Estimates, from a fitted model

# ML-estimated thermal conductivity [W/(m K)]; ML-estimated elastic modulus [gigapascals]; ML-estimated enthalpy of formation [eV/at.]; ML-estimated Debye temperature Θ_D [K]; ML-estimated highest zone-centre phonon frequency [cm⁻¹]
BaCrSe4 = 1.04 31.4 -1.1 173 330
KBiTeO (space group P4/nmm) = 0.94 40.2 -1.0 161 480
Ca0.16Cd0.84F2 = 1.82 83 -2.7 330 410
BaLi2S2 = 2.47 74 -1.9 354 390
Cr0.5Fe0.5SiTe3 = 1.15 46.1 -0.27 201 480
Hf0.54Nb0.46B2 = 97 560 -0.9 756 830
ScF2.7H0.3 = 5.9 107 -3.9 475 850
Ga1.88Cu0.12NiS4 (space group P-3m1) = 5.2 64 -0.8 283 450
CF3 = 2.67 12.9 -1.7 206 1400
Nb2BS0.8O0.2 = 25.7 303 -1.0 516 640
ZrSe5 = 2.14 32.3 -0.77 166 300
Na2Mn3Si3O10 = 2.39 111 -2.7 535 1000
Zr0.7Hf0.3C0.82 = 30.2 347 -1.1 561 640
NaCr1.21Sn0.79S4 = 1.44 58 -0.9 276 380
MgSiSb2 = 10.3 57 -0.15 245 360
Rb0.1Ag0.9Cl = 0.318 18.8 -0.79 142 190
Ca6Nb4Ag18P17 = 5.9 102 -0.49 265 380
Dy0.45YPd2.55S4 = 3.77 89 -1.2 274 380
LiBi0.51In0.49F4 = 1.13 67 -2.7 316 530
CrFe5SeO7 = 2.73 143 -1.6 450 670
Ho6GeTe2 = 1.95 85 -1.0 211 180
Rb2PdSe2 = 1.35 35.5 -1.0 177 230
In0.9Gd1.1Si2O7 = 3.43 161 -3.1 475 1000
Ca2.88Fe0.09Mn0.0255Ni0.0045Al2Si3O12 = 6.8 260 -3.4 813 990
Cs3Li6Ca3Sb5 = 1.31 36.3 -0.8 209 360
TlO = 1.95 48.3 -0.78 164 440
GeO = 6.4 74 -1.4 380 570
CdBr = 1.11 23.7 -0.80 138 180
Rb3In2F6Cl3 = 1.69 40.1 -2.6 228 510
CrSbNi = 15.1 137 -0.20 326 260
KGd(CO3)2 = 1.89 70 -2.4 375 1500
OSbSF2 = 1.14 25.6 -1.7 196 910